Estimates, from a fitted model

compound | ML-estimated static relative permittivity
Ga0.9La0.1N, 12.4
Sr2Ta0.05Nb0.95InMo0.02O6.06, 26.5
F, 2.82
LuFe2BrO4, 14.5
SrTi4(AsO4)6, 16.0
Fm-3m HgH2, 11.7
P4mm PbTi0.35Hf0.65O3, 233
Bi6I7, 21.1
Na3Tm2Bi3S6O27, 17.9
Zn6MnO8, 13.1
P21/m Ag3NiPSiO7, 8.9
EuYO3, 18.5
Ta6Co3PdO20, 28.7
Nb0.9Ta0.1I2O, 12.1
Y(LaO2)3, 17.5
double perovskite Nd2MnCoO6, 17.7
Mg0.93Fe0.07O, 10.9
Ti2Mg9Al6O22, 10.0
Hf0.98TiCr0.02F6.5, 5.5
KGe5BiO12, 12.7
R-3 SrSiF6, 5.5
CrMn2S9Pb2, 21.1
BaCu0.04Sn0.96Ge3O9, 8.5
P-421m Ba1.92Nd0.04Ho0.028Ce0.012MgGe2O7, 8.7
Sr4GdB3O10, 10.7
Nd0.25Sr1.75NiO4, 18.6
Sm2S7Se2, 11.0
CaCo0.92Al0.16Si1.92O5.99S0.01, 8.4
CeV2N7, 16.3
R-3c MgGeS3, 12.3
Be0.46Zn0.54O, 8.2
Er0.96Sr0.04MnO3, 17.4